# Surrogate-model predictions for possibly hypothetical materials (not simulated directly)

ML-r²SCAN run on Mg7Ni23Ag4 in P-6 finished: bulk modulus K = 139 GPa
ML-HSE06 run on ZnGeVO5 in C2/c finished: high-frequency dielectric constant ε_∞ = 4.5
ML-r²SCAN run on Ru in P63/mmc, dilute Ge solute finished: E_sol relative to the pure solute element = 0.2 eV
ML-r²SCAN run on N in Cu at 850 K finished: grain boundary segregation free energy = -0.6 eV
ML-r²SCAN run on Nb2NiTe4 in C2/m finished: E_form = -0.4 eV/atom
ML-r2SCAN with HSE06 band edges run on Li2CdGeSe2S2 in C2, selenium-site vacancy, under the most favorable growth conditions for the defect (remark: further charges may be stable) finished: formation energy with the Fermi level at midgap = 1.6 eV
ML-r²SCAN run on Bi8SiF6 (112) in P422 finished: surface formation energy = 0.1 J/m^2
ML-r2SCAN with HSE06 band edges run on α-Ga2O3(0001)/LaSn3 interface (remark: this method failed a lab check) finished: n-type SBH = 0.7 eV
an ML model of the study of a defect (r2SCAN+rVV10, against HSE06's band edges) run on BaSn2S3 in P21/m, oxygen interstitial (remark: further charges may be stable) finished: defect formation enthalpy at mid-gap E_F under the growth conditions most favourable to the defect = 1.1 eV
ML-r2SCAN+rVV10 with HSE06 band edges run on R-3m SrCN2(11-20)/P42/mnm TiO2(110) stack finished: valence-band offset (SrCN2 minus TiO2) = 1.2 eV
ML-r²SCAN run on La3Cr on amorphous Al2O3 with 4.5 O/nm² between them (remark: a learned potential made the glass) finished: unrelaxed W_ad = 3.0 J/m^2
ML-HSEsol run on LiGaGe2Se6 in Cc (remark: without LO-TO splitting) finished: highest optical phonon frequency at Γ = 350 cm^-1